Neural-network predictions for possibly hypothetical materials

| Compound | Symmetry | Functional | Hole mass [m_e] |
|---|---|---|---|
| Sb2Te2O7 | C2/m | ML-r2SCAN+rVV10 | 1.62 |
| MnGa2O4 (manganese gallium oxide) | P31m | ML-r2SCAN+U | 5.9 |
| CsLaOSe | Cmme | ML-r2SCAN | 1.36 |
| Ca10P6O24S | P-3 | ML-r2SCAN | 19.2 |
| PbBi14Sr7Ba5S34 | Cmcm | ML-r2SCAN+rVV10 | 0.93 |
| Ta3Cs2IO12 | P-3m1 | ML-r2SCAN | 3.4 |
| BiTl4AsH10 | R-3 | ML-r2SCAN+rVV10 | 0.61 |
| Ti3Pa2Sm2Rb3K3O17 | Fdd2 | ML-r2SCAN | 3.5 |
| AgCsTeBr6 | P312 | ML-r2SCAN+rVV10 | 14.7 |
| Tb6Ga3Cu3PtBr22 | P-42c | ML-r2SCAN+rVV10 | 7.8 |
| Ga2Sr3O6 | R-3c | ML-r2SCAN+U | 4.5 |
| TiPbSeO6 | P-31c | ML-r2SCAN | 0.60 |